formula	space group	theory	hole effective mass [m_0]
Zr2N2Te	P4_2/nmc, no. 137	ML-r²SCAN	0.4
BaNi(SO4)2	P-1, no. 2	ML-r2SCAN+U	9
P12H16I2O2S	P-1	ML-r2SCAN+rVV10	5
K7Rb4Bi3P2Au4	P6_3/mmc, no. 194	ML-r2SCAN+rVV10	2.2
C16H20N2	P21/c	ML-r2SCAN+rVV10	6
Li2CrO3	C2/m, no. 12	ML-r²SCAN	5
Rb2IrI4F2	C2/m, no. 12	ML-r2SCAN+rVV10	1.3
LiBaLaSe3	Cmcm	ML-r2SCAN+rVV10	1.3
Y2MnSbO7	C2/m, no. 12	ML-r²SCAN	3.2
SrRhIrO6	Cm	ML-r²SCAN	5
BaSr2SnO6(O2)	P2/m	ML-r²SCAN	3.0
CsK2ZnH5	I4/mcm	ML-r²SCAN	1.2